Machine-learning estimates, not calculations

At the ML-predicted r2SCAN+rVV10 level, a film of tetragonal NbAs (103) on orthorhombic Nb3B4 (001) shows a work per unit area to separate the interface into two free surfaces of 3.8 J/m^2.